# Properties predicted by machine learning for real and hypothetical materials (not calculations)

BCuF6H9N4S8 (P4/nbm, #125) / ML-r2SCAN+rVV10 / Weiss temperature θW: -13 K
Sc4Co3In (P4/mmm) / ML-r²SCAN / universal anisotropy index A^U: 0.108
Sc3As5O12 (I-43m) / ML-r²SCAN / energy separation between the two highest valence bands: 0.000 eV
CrH6Li2Rb (Pnnm, #58) / ML-r²SCAN / energy offset ΔE to the next same-spin valence band: 0.001 eV
Bi3Ir3P2Pt4Sr3 (P-6m2, #187) / ML-r2SCAN+rVV10 / optical dielectric constant (imaginary part, 633 nm): 17.1
AgH2Pt2 (P21/m, #11) / ML-r²SCAN / reflectivity at 550 nm: 49.8 %
Nb9S10Si5 (C2/m, #12) / ML-r2SCAN+rVV10 / crystal density: 5.05 g/cm3
Al4Fe3Ge2TbV18 (Immm, #71) / ML-r²SCAN / imaginary part of the interband dielectric function at 1.25 eV: 39.8